| crystal | space group | case | method | remark | result |
|---|---|---|---|---|---|
| InSb/In0.6875Ga0.3125P0.1875Sb0.8125 on InAs(110) | - | - | ML-HSE06 + SOC | this method failed a lab check | electron barrier from the first layer into the second -0.07 eV |
| MgCaInOF₅ | Pc | - | ML-hybrid DFT (HSE06) | - | predicted band gap 4.84 eV |
| Al$_x$Ga$_{1-x}$As (x = 0.0625)/Al$_{0.9375}$Ga$_{0.0625}$As$_{0.75}$Sb$_{0.25}$ heterojunction, coherently strained to (110)-oriented In$_{0.41}$Al$_{0.59}$As | - | - | ML-HSE06 + SOC | this method failed a lab check | hole barrier from the first layer into the second 0.24 eV |
| BiGe3 | P-4m2 | Ge and Bi on each other's sites, charge: 0 | ML-DFT (r2SCAN) | - | energy to exchange two nearby atoms 0.07 eV |